Estimated by a model fitted to DFT

## 4H-SiC, interstitial Ti atoms with charge +4
ML-predicted r2SCAN results
kinetic barrier to long-range diffusion: 2.43 eV